Surrogate-model predictions

Q: What does surrogate r2SCAN+rVV10 give for the tetragonal Nb5Se4(100)/orthorhombic Ti3B4(001) interface?
A: The separation work is 1.7 J m⁻².

Q: What does surrogate r2SCAN+rVV10 give for the orthorhombic BaAg2(011)/orthorhombic V6Si5(110) interface?
A: The separation work is 1.72 J m⁻².

Q: What does surrogate r2SCAN+rVV10 give for CoAl(110)/Pd-terminated PdCoO2(0001) (remark: this method has passed no lab check, and failed one on pairs that react)?
A: The ideal work of separation (W_sep) is 5.02 J m⁻².

Q: What does surrogate r2SCAN+rVV10 give for the cubic Ca3BiN(110)/tetragonal SnO2(110) interface?
A: The separation work is 1.79 J m⁻².